Rough figures, taken from calculations and perturbed at random.

The approximate DFT (r2SCAN) number for the association energy (Te_Si (q = +2) + C_i (q = 0) ⇌ (Te_Si-C_i) (q = +2), positive means attraction) of the Te-C pair (Te_Si–C_i) in diamond cubic Si is about 0.6 eV.
Approximate hybrid DFT (HSE06) puts the association energy (Fermi level in the middle of the gap, positive means attraction) for the Ge-Co pair (Ge_Si–Co_i) in diamond cubic Si at about -0.28 eV.
Within the approximate hybrid DFT (HSE06) approximation, the association energy (C_N (q = +1) + V_Al (q = +1) ⇌ (C_N-V_Al) (q = +2), positive means attraction) for the C-vacancy pair (C_N–V_Al) in wurtzite AlN (P63mc, hexagonal) (remark: C_N–v_Al(+2) can rearrange into a lower defect; C_N–v_Al(+2) may not be converged; C_N–v_Al can rearrange into a lower defect; v_Al can rearrange into a lower defect) takes the value about 5.57 eV.
With exchange and correlation described by approximate DFT (r2SCAN), the association energy (C_O (q = -1) + F_O (q = +1) ⇌ (C_O-F_O) (q = 0), positive means attraction) for the C-F pair (C_O–F_O) in alpha-Al2O3 (R-3c, rhombohedral) is about 0.90 eV.
Based on approximate PBE0, the association energy (In_Hf (q = -1) + N_O (q = +4) ⇌ (In_Hf-N_O) (q = +3), positive means attraction) for the In-N pair (In_Hf–N_O) in monoclinic HfO2 is estimated at 1.74 eV.
For the association energy (Fermi level at the host's own trapped hole's level, positive means attraction) for an oxygen divacancy (V_O–V_O) in β-Ga2O3 (C2/m, monoclinic) (remark: v_O–v_O(+4) has rearranged away from the named sites), the approximate hybrid DFT (HSE06) value is about -0.64 eV.
The approximate DFT (r2SCAN) data give the association energy (Mn_Ga (q = -1) + N_i (q = +1) ⇌ (Mn_Ga-N_i) (q = 0), positive means attraction) for the Mn-N pair (Mn_Ga–N_i) in wurtzite GaN as about 2.08 eV.
If approximate hybrid DFT (HSE06) is used for the P-vacancy pair (P_S–V_Mo) in 2H-MoS2 (remark: P_S–v_Mo(0) can rearrange into a lower defect; P_S–v_Mo can rearrange into a lower defect), the resulting association energy (Fermi level at the valence band maximum, positive means attraction) is 2.15 eV.
In this work, the association energy (As_C (q = +1) + Sn_C (q = 0) ⇌ (As_C-Sn_C) (q = +1), positive means attraction) for the As-Sn pair (As_C–Sn_C) in C (Fd-3m, cubic) (remark: As_C–Sn_C(+1) may not be converged) at the approximate DFT (r2SCAN) level is -2.72 eV.
In approximate PBE0, the association energy (C_O (q = +2) + Sr_Hf (q = -2) ⇌ (C_O-Sr_Hf) (q = 0), positive means attraction) associated with the C-Sr pair (C_O–Sr_Hf) in ordered Hf0.5Zr0.5O2 (Pc, monoclinic, ordered alloy structure) is about 1.27 eV.
The table lists the approximate DFT (r2SCAN) association energy (In_Hf (q = -1) + Lu_Hf (q = -1) ⇌ (In_Hf-Lu_Hf) (q = -2), positive means attraction) for the In-Lu pair (In_Hf–Lu_Hf) in monoclinic HfO2 as about -0.15 eV.
At the approximate hybrid DFT (HSE06) level, the association energy (N_O (q = +2) + Sc_Hf (q = -1) ⇌ (N_O-Sc_Hf) (q = +1), positive means attraction) for the N-Sc pair (N_O–Sc_Hf) in ordered Hf0.5Zr0.5O2 (Pc, monoclinic, ordered alloy structure) is about 0.79 eV.
Question: For Li on Ga's site next to S on O's site in beta-Ga2O3 (C2/m) (remark: Li_Ga–S_O(+4) has rearranged away from the named sites), what is the association energy (Fermi level in the middle of the gap, positive means attraction) in approximate hybrid DFT (HSE06)? Answer: about 2.33 eV.
Question: For the Zn-Cu pair (Zn_Al–Cu_i) in alpha-Al2O3 (remark: Zn_Al–Cu_i can rearrange into a lower defect), what is the association energy (Fermi level in the middle of the gap, positive means attraction) in approximate hybrid DFT (HSE06)? Answer: 0.41 eV.
Question: For the Mg-vacancy pair (Mg_B–V_N) in zinc-blende BN (remark: v_N can rearrange into a lower defect), what is the association energy (Mg_B (q = -1) + V_N (q = 0) ⇌ (Mg_B-V_N) (q = -1), positive means attraction) in approximate hybrid DFT (HSE06)? Answer: 3.50 eV.
System: F on O's site next to Sc on Mg's site in MgO (Fm-3m); functional: approximate hybrid DFT (HSE06); association energy (F_O (q = +1) + Sc_Mg (q = +1) ⇌ (F_O-Sc_Mg) (q = +2), positive means attraction): -0.77 eV.
As for Li on Ga's site next to Sc on Ga's site in wurtzite GaN (P63mc), the association energy (Li_Ga (q = 0) + Sc_Ga (q = 0) ⇌ (Li_Ga-Sc_Ga) (q = 0), positive means attraction) with approximate hybrid DFT (HSE06) comes out at about 0.0 eV.
